Properties predicted by machine learning for possibly hypothetical materials.

[ML-r2SCAN meta-GGA] triclinic C₂₄H₂₆N₄O₁₄Zn (001) surface (space group P-1): E_surf = 0.17 J m⁻²
[ML-r²SCAN+rVV10] ZrSe (space group P63/mmc), (11-20) surface: E_surf = 1.37 J m⁻²